compound & symmetry & theory & hole effective mass mh* [mₑ] \\
\hline
MnCrTiO6 & P42nm & ML-r2SCAN+U & 2.73 \\
KSbO(P2O7) & P4/mnc & ML-r2SCAN meta-GGA & 3.5 \\